Output of a DFT surrogate for possibly hypothetical materials (not first-principles results).

Calculations on ordered Y3Hf2.5Zr2.5 in Cmcm with ML-DFT-r2SCAN yield an interband ε2 (1 eV) of 39.0.

Calculations on PaGeSb in P4/nmm with ML-DFT-r2SCAN yield an interband ε2 (1 eV) of 25.6.

With ML-DFT-r2SCAN, we obtain for Y3Co2B2N3 in I4/mmm an interband ε2 (1 eV) of 12.1.

With ML-DFT-r2SCAN, we obtain for Hf4Zr3In in Immm an interband ε2 (1 eV) of 44.5.